The (110) surface of RbNaMgBr2Cl2 (space group P21/c) was studied in ML-r2SCAN+rVV10, where its surface energy equals 0.29 J/m2.
the amorphous Y₀.₉Ho₀.₁O₁.₅/GaN interface was studied in ML-r2SCAN with hybrid band edges (remark: a learned potential made the glass; this method failed a lab check; 4f levels left out), where its electron barrier equals 1.32 eV.
KBaPTe₄·H₂Te (space group P2₁/c, #14) was studied in ML-r²SCAN, where its hole mass equals 0.89 m_e.
a-ZnSnInOx (Zn:Sn:In = 66:29:5) was studied in ML-r²SCAN (remark: a learned potential made the glass), where its static dielectric constant equals 14.3.
K₆SbO₅Br (space group F-43m, #216) was studied in ML-r2SCAN+U and HSE06, where its static dielectric constant equals 6.11.
A (211)-oriented surface of KOsN₃ (space group Pm-3m, #221) was studied in ML-r²SCAN, where its surface energy equals 0.34 J/m2.
a cubic LuPd(111) contact on rhombohedral Bi₂Te₂S(0001) was studied in ML-r2SCAN+rVV10 with HSE06 band edges (remark: this method failed a lab check), where its electron barrier equals -0.66 eV.
Within ML-r²SCAN, Mg₆ZnSn (space group P4/mmm, #123) is found to have a plasma frequency of 7.01 eV.
La₂MgMnC (space group P4/mmm, #123) was studied in ML-r²SCAN, where its estimated band gap equals 0.00 eV.
Within ML-r²SCAN, BaPdSeO₆ (space group P312, #149) (for T = 300 K) is found to have an isotopically pure lattice thermal conductivity of 8.9 W/(m K).
Within ML-DD-RSH-CAM, a Cu-on-Pt antisite defect in AsCuPtS₃ (space group P2₁2₁2₁, #19) (remark: further charges may be stable) is found to have a transition level above valence band (0/-1) of 1.03 eV.
Within ML-r2SCAN+rVV10, the germanium–calcium anti-site defect pair in Ca₃GeO (space group Pnma, #62) (charge: 0) is found to have an energy to exchange two nearby atoms of 7.20 eV.